Estimated by a model fitted to DFT

ML-estimated HSE gives the Y(Hf)–Cd(Hf) center in m-HfO2 a binding energy (positive if they attract) (between neutral defects) of 0.84 eV.